Estimates from a network trained on simulations for materials that may not exist (not first-principles results):

| Compound | Symmetry | Functional | Ionic permittivity |
|---|---|---|---|
| Ba2 S8 Ti3 | C2/m | ML-r²SCAN and r²SCAN+rVV10 | 46 |
| Ba1 Ca1 Ge2 Sr2 | Pmm2 | ML-DFT (r2SCAN) | 15.8 |
| As8 O32 Ru1 Ta7 | P1 | ML-r²SCAN+U and HSE06 | 14.7 |
| As2 Ca1 Sr1 Zn1 | Cmc21 | ML-r²SCAN and r²SCAN+rVV10 | 7.2 |
| Ba1 In1 Mg1 Na1 O4 | P21/m | ML-DFT (r2SCAN) | 10.6 |
| Bi2 Hf1 O6 Sr1 | R3 | ML-DFT (r2SCAN) | 28.0 |
| ordered Sc0.5Ga0.5N | P-31m | ML-DFT (r2SCAN) | 18.1 |
| ordered Cd0.25Zn0.75Te | I-42m | ML-r²SCAN and r²SCAN+rVV10 | 2.66 |
| MnAlO(TaO4) | P21/c | ML-r²SCAN+U and HSE06 | 10.2 |
| Ca1 Ge1 Na2 O4 | I-42m | ML-DFT (r2SCAN) | 5.3 |
| B1 Ba2 Ca1 F13 Sr2 | R32 | ML-DFT (r2SCAN) | 6.0 |
| Ag2 O5 S2 | C2 | ML-DFT (r2SCAN) | 4.34 |